Properties predicted by machine learning for real and hypothetical materials (not first-principles results).

Compound; Functional; Remark; Result
Ti2Ga on Cd2SeTe(001); ML-r²SCAN; -; specific interfacial energy 0.17 J m⁻²
a-GeO1.263N0.491; ML-HSE06; a learned potential made the glass; predicted bandgap with tail states 3.42 eV